Estimates, from a fitted model

ML-estimated bulk modulus B [gigapascals]:
La1.96Ce0.04C2.949: 90
CeGe12Ru4: 130
Na2GeCl6: 14.4
Gd0.01Mg2.99Bi0.5Se1.5: 46.6
ErSbO4: 165
EuFO: 132
gadolinium sesquicarbide (space group C2/m, #12): 120
TiCuO3: 90
Be3Fe1.92Cr0.08Si6O18: 142
BaBiO2Br: 40.0
Y2In5: 63
Sr2LiGaSi2: 47.8
HgMoSeS2: 51
Zr10Sb5Cu (space group I4/mcm, #140): 110
CrSiO3: 102
Zr1.25Ni3.75CoSb3: 130